- WV2O8 (Cm), fluorine-for-oxygen substitution (F_O): ML-r2SCAN with HSE06 band edges (remark: further charges may be stable) donor level (+1/0) above E_v 2.34 eV